Surrogate-model predictions

Calculations on hcp Lu (10-11) with a bcc Nb (100) overlayer with ML-estimated r2SCAN+rVV10 yield a work per unit area to separate the interface into two free surfaces of 3.55 J m-2.
Calculations on I4/mcm TiSb2(112) on P63/mmc Zr(0001) with ML-estimated r2SCAN+rVV10 yield a work per unit area to separate the interface into two free surfaces of 3.24 J m-2.
Calculations on Ga (010) bonded to MgGa₂O₄ (001) with ML-estimated r2SCAN+rVV10 (remark: this method failed a lab check: a work of adhesion's change between two substrates) yield a reversible work per unit area to separate the interface into two free surfaces of 0.44 J m-2.
Calculations on Pb (111) bonded to LaScO₃ (010) with ML-estimated r2SCAN+rVV10 (remark: this method failed a lab check: a work of adhesion's change between two substrates) yield a reversible work per unit area to separate the interface into two free surfaces of 1 J m-2.
With ML-estimated r2SCAN+rVV10, we obtain for Ag(001) on CaF2(110) (fluorite structure) (remark: this method failed a lab check: a work of adhesion's change between two substrates) a reversible work per unit area to separate the interface into two free surfaces of 0.52 J m-2.
With ML-estimated r2SCAN+rVV10, we obtain for Fm-3m ZrO2(110) on R-3m GaGeTe(0001) a work per unit area to separate the interface into two free surfaces of 0.46 J m-2.
With ML-estimated r2SCAN+rVV10, we obtain for tetragonal PrOCl (001) with a rhombohedral KLuS₂ (10-14) overlayer a work per unit area to separate the interface into two free surfaces of 0.6 J m-2.
With ML-estimated r2SCAN+rVV10, we obtain for Fm-3m NbC(100) on Fd-3m YPt2(111) a work per unit area to separate the interface into two free surfaces of 2.58 J m-2.
With ML-estimated r2SCAN+rVV10, we obtain for P4/mmm FePd(001) on Fd-3m LaPt2(110) a work per unit area to separate the interface into two free surfaces of 3.29 J m-2.
With ML-estimated r2SCAN+rVV10, we obtain for orthorhombic Pb₂OClF (010) with a cubic AlAs (110) overlayer a work per unit area to separate the interface into two free surfaces of 0.75 J m-2.
With ML-estimated r2SCAN+rVV10, we obtain for Fm-3m CaSe(100) on Pmn21 Cu2HgSiSe4(010) a work per unit area to separate the interface into two free surfaces of 0.38 J m-2.
Calculations on orthorhombic LaRh (010) with a bcc Na (110) overlayer with ML-estimated r2SCAN+rVV10 yield a work per unit area to separate the interface into two free surfaces of 0.65 J m-2.
With ML-estimated r2SCAN+rVV10, we obtain for cubic SrHg (111) with a cubic Fe (100) overlayer a work per unit area to separate the interface into two free surfaces of 1.87 J m-2.
Calculations on tetragonal Cu₂ZnGeS₄ (110) with a cubic PdCu₃ (100) overlayer with ML-estimated r2SCAN+rVV10 (remark: this method failed a lab check: work of separation) yield a work per unit area to separate the interface into two free surfaces of 1.33 J m-2.
With ML-estimated r2SCAN+rVV10, we obtain for cubic Li₃Sb (100) with a rhombohedral LiPb (10-11) overlayer (remark: this method failed a lab check: work of separation) a work per unit area to separate the interface into two free surfaces of 0.93 J m-2.
Calculations on C15 YNi₂ (111) with a cubic ThN (100) overlayer with ML-estimated r2SCAN+rVV10 yield a work per unit area to separate the interface into two free surfaces of 2.23 J m-2.
Calculations on Pnna GeAsSe(001) on Pnma LaBO3(101) with ML-estimated r2SCAN+rVV10 yield a work per unit area to separate the interface into two free surfaces of 0.36 J m-2.
With ML-estimated r2SCAN+rVV10, we obtain for orthorhombic Cu₃Ge (100) with a WC-type ZrTe (10-10) overlayer a work per unit area to separate the interface into two free surfaces of 0.76 J m-2.
With ML-estimated r2SCAN+rVV10, we obtain for bcc Na (110) with a C49 ZrSi₂ (001) overlayer a work per unit area to separate the interface into two free surfaces of 1.03 J m-2.
With ML-estimated r2SCAN+rVV10, we obtain for Fm-3m YP(100) on I-42d CuInS2(110) (remark: this method failed a lab check: work of separation) a work per unit area to separate the interface into two free surfaces of 0.69 J m-2.
With ML-estimated r2SCAN+rVV10, we obtain for Pb(111) on SnO2(101) (rutile structure) (remark: this method failed a lab check: a work of adhesion's change between two substrates) a reversible work per unit area to separate the interface into two free surfaces of 1.01 J m-2.
With ML-estimated r2SCAN+rVV10, we obtain for P63/mmc Mg(10-11) on P-3m1 HfS2(0001) (remark: this method failed a lab check: work of separation) a work per unit area to separate the interface into two free surfaces of 0.83 J m-2.
With ML-estimated r2SCAN+rVV10, we obtain for monoclinic AlNbO₄ (001) with a tetragonal LaOCl (001) overlayer a work per unit area to separate the interface into two free surfaces of 0.31 J m-2.
Calculations on monoclinic ZrO₂ (111) with a tetragonal Sr₂ZnN₂ (001) overlayer with ML-estimated r2SCAN+rVV10 yield a work per unit area to separate the interface into two free surfaces of 0.82 J m-2.